AcTe<sub>2</sub>Se homobilayer / ML-r2SCAN+rVV10 (remark: this method failed a lab check) / work of separation 0.361 J/m²
GaTe homobilayer / ML-r2SCAN+rVV10 (remark: this method failed a lab check) / work of separation 0.232 J/m²
GeTeS homobilayer / ML-r2SCAN+rVV10 (remark: this method failed a lab check) / work of separation 0.265 J/m²
CuBiP<sub>2</sub>Se<sub>6</sub> homobilayer (parent space group 148) / ML-r2SCAN+rVV10 (remark: this method failed a lab check) / work of separation 0.271 J/m²